{"formula": "interface between ZrGe2 and c-BN(001)", "xc": "ML-DFT (r2SCAN)", "interfacial energy σ [J/m²]": 2.68}
{"formula": "interface between HfOs and ZnO(10-10)", "xc": "ML-DFT (r2SCAN)", "interfacial energy σ [J/m²]": -1.11}
{"formula": "interface between TiNi and Si(001), with interfacial W", "xc": "ML-DFT (r2SCAN)", "interfacial energy σ [J/m²]": 0.11}
{"formula": "interface between RhTe and β-Ga2O3(-201)", "xc": "ML-DFT (r2SCAN)", "interfacial energy σ [J/m²]": 1.20}
{"formula": "interface between ZrRuSi and CdSe(0001)", "xc": "ML-DFT (r2SCAN)", "interfacial energy σ [J/m²]": 0.04}
{"formula": "VPt3 on ZnS(110)", "xc": "ML-DFT (r2SCAN)", "interfacial energy σ [J/m²]": 1.33}
{"formula": "interface between NbN and GaN(000-1)", "xc": "ML-DFT (r2SCAN)", "interfacial energy σ [J/m²]": 0.01}
{"formula": "interface between TaAl3 and ZnTe(110)", "xc": "ML-DFT (r2SCAN)", "interfacial energy σ [J/m²]": 1.37}